Estimates, from a fitted model

For each compound: ML-estimated Debye temperature θ_D [kelvins]; ML-estimated thermal conductivity [W/(cm K)]; ML-estimated polycrystalline shear modulus [GPa]
magnesium germanium arsenide (MgGeAs2): 296 0.084 27.4
Cu(FeO)2: 382 0.055 43.8
V1.83Ru0.17: 426 0.257 62
ScRu4P12: 592 0.078 102
TaHg0.7Pb0.3Se2: 152 0.0306 23.2
TaFe1.23V0.77 (P63/mmc): 370 0.092 94
HfPd2: 234 0.198 46.6
Dy2GeTe5: 190 0.0080 21.5